entry: P21/c PaBr4.97Cl0.03 | ML-estimated enthalpy of formation | -1.5 eV atom⁻¹